## orthorhombic GeO2 (space group Cmc2_1, no. 36), lithium replacing germanium, growth conditions giving the lowest defect formation energy
ML-r²SCAN with HSE06 band edges results
remark: further charges may be stable
midgap formation energy: 4.8 eV